MgY [Pnma] | ML-PBEsol | shear modulus G: 21.0 GPa
tetragonal Au3 Ge4 Sc1 Y2 [P$\bar{4}$m2, tetragonal] | ML-r²SCAN | plasma frequency ω$_p$: 2.79 eV